# ML estimates for real and hypothetical materials (not simulated directly)

With ML-r2SCAN+U, we obtain for Na4FeRhO6 (C2) (at 300 K) a phonon thermal conductivity of the isotopically pure crystal of 5.2 W/m-K.
With ML-r2SCAN meta-GGA, we obtain for tetragonal Ba₃In₂O₆ (I4/mmm, #139) a lattice contribution to the thermal conductivity at 300 K (directional average, single isotope per element, r2SCAN + BTE) of 2.45 W/m-K.